| formula | functional | ΦBn [eV] |
|---|---|---|
| In₂O₃(110) (bixbyite structure) covered by Ir(111) | ML-r2SCAN+rVV10 with HSE06 band edges | 0.13 |
| SrHfO₃(001) (orthorhombic perovskite type) covered by RuAl(110) | ML-r2SCAN+rVV10 with HSE06 band edges | 2.07 |
| Al3Sc(111) on Hf-ended SrHfO3(101) (orthorhombic perovskite structure) | ML-r2SCAN+rVV10 with HSE06 band edges | 2.01 |
| Cu(001) on Mg2SiO4(100) (olivine structure) | ML-r2SCAN+rVV10 with HSE06 band edges | 3.30 |
| Ag(111) on SnO2(100) (rutile structure) | ML-r2SCAN+rVV10 with HSE06 band edges | -0.56 |
| BaWO₄(001) (scheelite type) covered by CoAl(110) | ML-r2SCAN+rVV10 with HSE06 band edges | 1.90 |
| YF₃(001) (β-YF3 type) covered by Ag(001) | ML-r2SCAN+rVV10 with HSE06 band edges | 4.27 |
| Ta(110) on CaMoO4(112) (scheelite structure) | ML-r2SCAN+rVV10 with HSE06 band edges | 0.60 |
| Pt3Sn(111) on YF3(010) (β-YF3 structure) | ML-r2SCAN+rVV10 with HSE06 band edges | 4.38 |
| LiGaO₂(100) (β-NaFeO2 type) covered by Pt(001) | ML-r2SCAN+rVV10 with HSE06 band edges | 2.23 |
| CuAu(101) on Ti-ended CaTiO3(010) (orthorhombic perovskite structure) | ML-r2SCAN+rVV10 with HSE06 band edges | 0.59 |
| InTaO₄(010) (wolframite type) covered by Re(0001) | ML-r2SCAN+rVV10 with HSE06 band edges | 1.56 |
| Si₂N₂O(110) (sinoite type) covered by Pt₃Sn(111) | ML-r2SCAN+rVV10 with HSE06 band edges | 4.69 |
| LaScO₃(010) (orthorhombic perovskite type) covered by CuZn(110) | ML-r2SCAN+rVV10 with HSE06 band edges | 3.01 |
| LiF(110) (rock salt type) covered by Ga(010) | ML-r2SCAN+rVV10 with HSE06 band edges | 5.98 |
| LiTaO₃(11−20) (lithium niobate type) covered by Pb(111) | ML-r2SCAN+rVV10 with HSE06 band edges | 0.94 |
| Bi(0001) on NaTaO3(120) (orthorhombic perovskite structure) | ML-r2SCAN+rVV10 with HSE06 band edges | 0.19 |
| B₂O₃(01−11) (trigonal boria type) covered by Ir(111) | ML-r2SCAN+rVV10 with HSE06 band edges | 4.02 |
| SrO(110) (rock salt type) covered by Hf(0001) | ML-r2SCAN+rVV10 with HSE06 band edges | 0.54 |
| SrO-terminated SrTiO₃(001) (cubic perovskite type) covered by Ag(001) | ML-r2SCAN+rVV10 with HSE06 band edges | 1.35 |
| La₂SiO₅(100) (X1 oxyorthosilicate type) covered by Sn(100) | ML-r2SCAN+rVV10 with HSE06 band edges | 2.58 |
| NiAl(110) on ZnAl2O4(001) (spinel structure) | ML-r2SCAN+rVV10 with HSE06 band edges | 2.34 |
| BaO-terminated BaZrO₃(001) (cubic perovskite type) covered by RuAl(110) | ML-r2SCAN+rVV10 with HSE06 band edges | 1.66 |
| Zr-terminated SrZrO₃(101) (orthorhombic perovskite type) covered by Re(0001) | ML-r2SCAN+rVV10 with HSE06 band edges | 2.01 |
| Cd(0001) on KBr(001) (rock salt structure) | ML-r2SCAN+rVV10 with HSE06 band edges | 2.37 |
| Ni(111) on MgCO3(10−14) (calcite structure) | ML-r2SCAN+rVV10 with HSE06 band edges | 2.74 |
| WO₃(010) (monoclinic tungsten trioxide type) covered by Mo(110) | ML-r2SCAN+rVV10 with HSE06 band edges | -0.13 |
| LiGaO₂(100) (β-NaFeO2 type) covered by Tl(0001) | ML-r2SCAN+rVV10 with HSE06 band edges | 1.78 |
| AlF₃(10−10) (rhombohedral trifluoride type) covered by NiAl(110) | ML-r2SCAN+rVV10 with HSE06 band edges | 2.52 |
| BeAl₂O₄(100) (olivine type) covered by Cd(0001) | ML-r2SCAN+rVV10 with HSE06 band edges | 4.58 |
| NaTaO₃(010) (orthorhombic perovskite type) covered by Al(111) | ML-r2SCAN+rVV10 with HSE06 band edges | 0.04 |
| La-terminated La₂SiO₅(010) (X1 oxyorthosilicate type) covered by CuAu(101) | ML-r2SCAN+rVV10 with HSE06 band edges | 2.86 |